Surrogate-model predictions

Q: What does estimated r2SCAN+rVV10 give for WSi2(001) (I4/mmm) grown on ZnF2(100) (P4_2/mnm) (remark: this method failed a lab check: work of separation)?
A: The work of separation per unit area is 1.73 J m⁻².

Task: estimate the estimated r2SCAN+rVV10 result for TaS2(0001) (P6_3/mmc) grown on MgAl2O4(110) (Fd-3m) (remark: this method failed a lab check: work of separation).
Answer: work of separation per unit area 0.39 J m⁻²

Task: estimate the estimated r2SCAN+rVV10 result for Fd-3m ZnRh2O4(110) on Pa-3 PtAs2(110).
Answer: work of separation per unit area 2.49 J m⁻²

Task: estimate the estimated r2SCAN+rVV10 result for TaC(100) (Fm-3m) grown on Bi2O2Te(101) (I4/mmm) (remark: this method failed a lab check: work of separation).
Answer: work of separation per unit area 0.75 J m⁻²

Q: What does estimated r2SCAN+rVV10 give for GaAs(100) (F-43m) grown on CdS(100) (F-43m)?
A: The work of separation per unit area is 2.21 J m⁻².

Q: What does estimated r2SCAN+rVV10 give for PrCd(111) (Pm-3m) grown on In6WO12(0001) (R-3) (remark: this method failed a lab check: work of separation)?
A: The work of separation per unit area is 2.29 J m⁻².

Task: estimate the estimated r2SCAN+rVV10 result for P63/mcm Y5Ge3(10-10) on Pnma IrSi(101).
Answer: work of separation per unit area 3.43 J m⁻²

Task: estimate the estimated r2SCAN+rVV10 result for FeAl6(100) (Cmcm) grown on TiH2(112) (I4/mmm).
Answer: work of separation per unit area 1.98 J m⁻²

Q: What does estimated r2SCAN+rVV10 give for Ni(111) (Fm-3m) grown on Os(0001) (P6_3/mmc)?
A: The work of separation per unit area is 5.09 J m⁻².

Task: estimate the estimated r2SCAN+rVV10 result for Sr(111) on top of Mg-terminated MgB2(0001) (remark: this method has passed no lab check, and failed one on pairs that react).
Answer: interface separation energy 1.12 J m⁻²

Q: What does estimated r2SCAN+rVV10 give for CaTi2O4(010) (Cmcm) grown on Li(110) (Im-3m)?
A: The work of separation per unit area is 1.74 J m⁻².

Task: estimate the estimated r2SCAN+rVV10 result for P63/mcm Ta5N6(0001) on P-31c Ti3O(0001).
Answer: work of separation per unit area 3.13 J m⁻²